Estimates from a network trained on simulations for materials that may not exist (not first-principles results)

Au$_{2}$Mg$_{4}$Zn (space group R-3m, No. 166); ML-r2SCAN; CIE L* 90.0